# Properties predicted by machine learning

Task: estimate the ML-HSE06 hybrid DFT result for Hf₃K₃Se₂S₄F₃ [P-1, no. 2].
Answer: electronic permittivity 4.37

Task: estimate the ML-r2SCAN meta-GGA result for Gd2TeAuO7 [P-1] (at 300 K).
Answer: isotopically pure lattice thermal conductivity 4.0 W/(m K)